Calculated results with some random noise added

Within approximate HSE06, the 1NN complex of substitutional Mg on the Ga site with Li at a site normally held by Ga in wurtzite GaN is found to have a transition level below conduction band (-1/-2) of 2.24 eV.